Estimates, from a fitted model

For each compound: ML-estimated coefficient of thermal conductivity [W/(m K)]; ML-estimated Young's modulus [GPa]
TlAg9Se5, 0.194, 35
Nd2SnWO8, 2.61, 160
Rb₆Mn₇GeSe₄S₈, 1.05, 35
Nd₀.₉Yb₀.₁BO₃ (R3̄c), 2.84, 140
Zr₅SnSb₃, 6.4, 160
Ba₂Bi₃Cd₂, 2.16, 46
Na₂Bi₁₀SeCl₂O₁₈, 0.78, 56
Sc₀.₃₉Ho₁.₆₁Ge₂O₇, 3.00, 170
Ru₄Se₉, 9.1, 230
Co2La2O5, 2.80, 140
Mn₂SnSe₄, 1.67, 59
BiAu, 29.0, 47
GaAs₀.₀₅P₀.₉₅, 39.9, 130
Ho₅Cu₂Al, 5.3, 66
Ti₃Te, 3.50, 120
K₂Mg₁₃SiSn₆, 1.68, 60